Calculated results with some random noise added

approximate HSE06 gives Pd interstitial carrying total charge 0 in ZnS (zinc-blende) a migration barrier (in all three dimensions) of 0.93 eV.
approximate r2SCAN predicts that Ga substituting Si and migrating via a Si vacancy in charge state -2 in 4H-SiC (unpaired electrons: 3) (remark: The lowest form has the vacancy as far from the guest as the definition allows, so they may repel, and be kept together only by the definition; At the lowest form or the saddle a carrier is only weakly bound, and spreads over much of the supercell; If the spin changes on the way, to 1 unpaired electrons, the barrier in r2SCAN could be as low as 3.64 eV; If the spin changes on the way, to 1 unpaired electrons, the barrier in HSE06 could be as low as 3.52 eV) has a diffusion barrier (within the (0 0 1) plane) of 4.04 eV.
approximate HSE06 predicts that an extra, interstitial F atom beside a Lu_Hf substitution in monoclinic HfO2 (remark: the host may rearrange around Lu_Hf–F_i(-1); Lu_Hf–F_i can rearrange into a lower defect) has a location of ε(-1/-2) above the valence band edge of 1.43 eV.
approximate r2SCAN gives the B_Si–V_Si complex with charge 0 in Si (Fd-3m) (diamond-cubic, unpaired electrons: 1) a migration barrier (in all three dimensions) of 2.55 eV.
approximate HSE06 gives a single Sb atom replacing Si in the first coordination shell of interstitial F in zinc-blende SiGe (F-43m) (an ordered alloy) (remark: F_i can rearrange into a lower defect) a binding energy with pair and constituents neutral of 1.62 eV.
approximate HSE06 gives a complex of Y replacing a Hf atom and an Y_Zr substitution in HfZrO4 (Pc) (an ordered alloy) a binding energy with pair and constituents neutral of 0.55 eV.
approximate HSE06 gives the nearest-neighbour configuration of the Ga-on-Mg substitution and the O monovacancy in rock-salt MgO a transition level above valence band (+3/+2) of 2.05 eV.
approximate HSE06 gives substitutional Hf on the La sublattice paired with a missing O atom in hexagonal La2O3 a pair binding energy (Hf_La(+1) + v_O(+1) → Hf_La–v_O(+2)) of -0.03 eV.
approximate HSE06 predicts that the B monovacancy and Si occupying one B site side by side in bulk hexagonal BN has a ε(-1/-2) − E_V of 3.7 eV.
approximate HSE06 gives the In_Cd-V_Te complex in zinc-blende CdTe (F-43m) a Fermi-level-dependent binding energy at the conduction band's bottom of 0.67 eV.
approximate HSE06 gives a B_Ga substitution in wurtzite GaN a ε(+1/0) − E_V of -0.09 eV.
approximate HSE06 predicts that a complex of an Al_Zn substitution and a H_i interstitial in crystalline InGaZnO4, with Ga and Zn ordered in rows has a stabilization energy of the pair in Al_Zn(+1) + H_i(+1) → Al_Zn–H_i(+2) of -0.22 eV.
approximate HSE06 predicts that Al replacing a C atom in C (Fd-3m) has a 0/-1 charge-state transition energy above the VBM of 0.69 eV.
approximate HSE06 gives a S_O substitution next to a Sn_Ga substitution in monoclinic Ga2O3 a binding energy of the complex formed via S_O(0) + Sn_Ga(+1) → S_O–Sn_Ga(+1) of 0.52 eV.
approximate HSE06 gives a complex of Ti at a site normally held by Al and C substituting for N at nearest-neighbour separation in wurtzite AlN a (0/-1) level measured from the valence band maximum of 4.79 eV.
approximate HSE06 predicts that the 1NN complex of O occupying one S site with one F atom in place of a host S atom in bulk 2H-MoS2 has a binding energy (positive if they attract) (F_S(-1) + O_S(0) → F_S–O_S(-1)) of 0.12 eV.
approximate HSE06 gives vacancy-assisted S on O sites (with V_O) with charge 0 in θ-Al2O3 (remark: At the highest saddle the closed shell isn't the lowest electronic state) a migration barrier (along [0 1 0]) of 4.35 eV.
approximate r2SCAN gives Ru in interstitial configuration [+4] in Y3Al5O12 (garnet, unpaired electrons: 2) (remark: In r2SCAN a form with the displaced host atom further from the guest, or the host further rearranged, lies up to 0.2 eV below the lowest compact form) a diffusion barrier (in all three dimensions) of 1.64 eV.
approximate r2SCAN gives interstitial Ga diffusion in HfSiO4 (I41/amd) (zircon-type, charge +1) an energy barrier for diffusion (excluding formation) (along [0 0 1]) of 0.32 eV.
approximate HSE06 gives the V_Si-H_i complex in sinoite (Si2N2O) (remark: v_Si(-3) may not be converged; v_Si can rearrange into a lower defect) a complex binding energy for total charge -2 of 4.29 eV.
approximate HSE06 gives a complex of a B atom occupying a Ga site and a Ga vacancy in zinc-blende GaAs (remark: B_Ga–v_Ga can rearrange into a lower defect) a transition level above valence band (0/-1) of 0.45 eV.
approximate HSE06 gives the Al_Sc-V_O pair in bixbyite Sc2O3 an association energy for Al_Sc(0) + v_O(+1) → Al_Sc–v_O(+1) of -0.1 eV.
approximate HSE06 gives a complex of Ga on the Zr sublattice and Ta on the Zr sublattice at nearest-neighbour separation in monoclinic ZrO2 (remark: some electrons of Ga_Zr–Ta_Zr(-3) may be the host's own) a -1/-3 level, VBM-referenced of 5.17 eV.
approximate HSE06 predicts that a Ga_Si substitution in α-quartz SiO2 has a +1/0 thermodynamic level below the CBM of 7.9 eV.
approximate r2SCAN gives Hf(i) in charge state +4 in GeO2 (P42/mnm) (rutile) (remark: In r2SCAN a form with the displaced host atom further from the guest, or the host further rearranged, lies up to 0.7 eV below the lowest compact form) a migration energy (along [0 0 1]) of 2.11 eV.